Output of a DFT surrogate for real and hypothetical materials:

We ran ML-GGA-PBEsol on Y7SiS5 [No. 63] and found that its volume is 21.7 Å³ per atom.